Q: What does ML-r²SCAN give for Ag<sub>11</sub>Rh<sub>2</sub> (space group I-43m)?
A: The bulk over shear modulus is 3.33.